These calculated values have been blurred a little, so none is exact.

Using approximate r2SCAN, we find that the segregation energy (from the interior of Si0.75Ge0.25) for an interfacial In_Ge or In_Si defect in the Si0.75Ge0.25/Si(110) heterostructure (1.19×10¹⁴ cm⁻²) (remark: the alloy is an ordered stand-in) is 0.05 eV.
At the approximate HSE06 level, the segregation energy (from the interior of In0.5Ga0.5P) for an interstitial fluorine atom at the interface of In0.5Al0.5P grown on (001)-oriented In0.5Ga0.5P (1.55×10¹⁴ cm⁻²) is -0.7 eV.
The table lists the approximate HSE06 segregation energy (from the interior of GaAs) for Si_Al or Si_Ga at the AlAs/GaAs(001) interface (1.56×10¹⁴ cm⁻²) as -0.06 eV.
In the case of an interfacial S_Ge or S_Si defect in the Si0.5Ge0.5/Si(111) heterostructure (1.95×10¹⁴ cm⁻²) (remark: the alloy is an ordered stand-in), the segregation energy (from the interior of Si0.5Ge0.5) from approximate r2SCAN is about -0.14 eV.
Next is Ga in place of Ge or Si at the interface of Ge on Si(001) (1.69×10¹⁴ per cm²), where approximate HSE06 puts the segregation energy (from the interior of Si) at -0.61 eV.
If approximate r2SCAN is used for an interfacial As_Ge or As_Si defect in the Si0.75Ge0.25/Si(001) heterostructure (1.69×10¹⁴ cm⁻²) (remark: the alloy is an ordered stand-in), the resulting segregation energy (from the interior of Si0.75Ge0.25) is about 0.0 eV.
Approximate r2SCAN segregation energy (from the interior of Si0.5Ge0.5) for an interfacial Bi_Ge or Bi_Si defect in the Si0.5Ge0.5/Si(001) heterostructure (0.84×10¹⁴ cm⁻²) (remark: the alloy is an ordered stand-in): about -0.1 eV.
At the approximate r2SCAN level, the segregation energy (from the interior of In0.25Ga0.75As) for B in place of Ga or In at the interface of In0.25Ga0.75As on GaAs(001) (0.78×10¹⁴ per cm²) is about 0.2 eV.
The value we adopt for the approximate HSE06 segregation energy (from the interior of Si) of Tl_Si at the GaP/Si(001) heterointerface (1.69×10¹⁴ cm⁻²) is -0.6 eV.
For the Ge/Si(110) heterostructure with an interfacial Ge or Si atom replaced by Pb (1.59×10¹⁴ cm⁻²), the segregation energy (from the interior of Ge) expected from approximate r2SCAN is 0.00 eV.
